Estimates, from a fitted model

For each compound: ML-estimated band gap [electron-volts]; ML-estimated bulk modulus [GPa]; ML-estimated volume per atom [Å³ per atom]; ML-estimated θ_D [kelvins]; ML-estimated total thermal conductivity [W/mK]
DyNiSO [P4/nmm], 1.02 110 14.9 302 3.55
Zr₀.₉₅Hf₀.₀₅O₂, 5.29 180 11.4 572 5.6
MgGa₂Te₄ [I-4, tetragonal], 1.87 30 31 195 2.22
H₂Nd₂Ti₃O₁₀, 3.46 130 11.3 490 1.84
Pd0.2Pt0.8Se2, 0.80 53 20 210 3.95
HfS₄Ti, 1.04 41 21 265 4.11
Dy₂Mg₃P₄, 1.40 66 22 372 2.92
Sr2ZrSnO6, 4.45 160 13.6 505 4.09
Ag2Cd0.9Pb0.1SiS4, 2.56 58 22 224 0.467
GdCd₄Ho₃O₁₀, 3.62 140 14.0 345 1.80
Pb₀.₈₈Sr₀.₁₂S, 1.04 50 26 204 0.84
GaP₀.₃Sb₀.₇, 1.00 67 26 308 8.6
Be2SnGeP4, 1.69 90 18.5 482 20.9
Mn₁₁Al₁₄O₃₂, 4.83 200 10.1 669 6.9
FeIn₂O₄, 1.98 160 12.6 408 7.4
Yb₂NiRuO₆ [P2₁/c, monoclinic], 1.03 180 11.0 400 3.65